Estimates for ideal, clean interfaces

1. Cmcm ZrGe2(021) on Pm-3m PrHg(110): surrogate r2SCAN+rVV10 work of separation 2 J/m²
2. film of tetragonal TaP(001) on body-centered tetragonal In(101): surrogate r2SCAN+rVV10 work of separation 3.2 J/m²
3. film of trigonal IrGe4(10-11) on cubic BP(100): surrogate r2SCAN+rVV10 (remark: this method failed a lab check: work of separation) work of separation 2.7 J/m²
4. Fm-3m Pt(100) on Fm-3m SnTe(110): surrogate r2SCAN+rVV10 (remark: this method failed a lab check: work of separation) work of separation 2.3 J/m²
5. P-3m1 Co2AlSi2(0001) on Fm-3m Rb2Te(111): surrogate r2SCAN+rVV10 (remark: this method failed a lab check: work of separation) work of separation 0.4 J/m²
6. film of orthorhombic Mo2C(010) on β-TeO3(01-12): surrogate r2SCAN+rVV10 (remark: this method failed a lab check: work of separation) work of separation 4.9 J/m²
7. film of hexagonal InN(0001)A on cubic Rb2PtCl6(111): surrogate r2SCAN+rVV10 work of separation 0.9 J/m²
8. Fd-3m LaMg2(111) on Pnnm NiSb2(010): surrogate r2SCAN+rVV10 work of separation 2.4 J/m²
9. Nb(110) bonded to Zr-terminated SrZrO3(101): surrogate r2SCAN+rVV10 (remark: this method failed a lab check: a work of adhesion's change between two substrates) work of separation 1.8 J/m²
10. film of cubic YB12(110) on orthorhombic Ni2Ge(001): surrogate r2SCAN+rVV10 work of separation 4.4 J/m²
11. P4/mcc TaTe4(110) on P21/m HfSe3(001): surrogate r2SCAN+rVV10 (remark: this method failed a lab check: work of separation) work of separation 0.2 J/m²
12. film of MAX-phase Zr2InN(0001) on bcc V(111): surrogate r2SCAN+rVV10 work of separation 3.9 J/m²
13. Fm-3m Ag(111) on Pmmn Ag3Sn(021): surrogate r2SCAN+rVV10 work of separation 2 J/m²
14. film of orthorhombic AuSn4(001) on cubic ThN(111): surrogate r2SCAN+rVV10 work of separation 2.3 J/m²
15. film of orthorhombic YGe3(021) on PuBr3-type DyCl3(001): surrogate r2SCAN+rVV10 (remark: this method failed a lab check: work of separation) work of separation 0.5 J/m²
16. film of B27-TiB(101) on hexagonal BaAg5(0001): surrogate r2SCAN+rVV10 work of separation 2.6 J/m²
17. film of orthorhombic NiSi(001) on trigonal CaMg2Sb2(10-11): surrogate r2SCAN+rVV10 (remark: this method failed a lab check: work of separation) work of separation 1.2 J/m²
18. film of cubic LaSe(100) on tetragonal MgH2(110): surrogate r2SCAN+rVV10 (remark: this method failed a lab check: work of separation) work of separation 0.9 J/m²
19. film of η′-Cu6Sn5(100) on tetragonal Hf3Ge2(110): surrogate r2SCAN+rVV10 work of separation 3 J/m²
20. Au(111) on Ni2B(112) (CuAl2 structure): surrogate r2SCAN+rVV10 (remark: this method has passed no lab check, and failed one on pairs that react) work of separation 3.1 J/m²
21. Al(111) bonded to anatase-type TiO2(001): surrogate r2SCAN+rVV10 (remark: this method failed a lab check: a work of adhesion's change between two substrates) work of separation 1.1 J/m²
22. film of hcp Lu(10-10) on cubic GaAs(100): surrogate r2SCAN+rVV10 (remark: this method failed a lab check: work of separation) work of separation 3.2 J/m²
23. P4/nmm TaMoN(001) on I4/m Zr5Te4(110): surrogate r2SCAN+rVV10 work of separation 1.2 J/m²
24. Mo(110) bonded to Zr-terminated ZrB2(0001): surrogate r2SCAN+rVV10 (remark: this method has passed no lab check, and failed one on pairs that react) work of separation 4.7 J/m²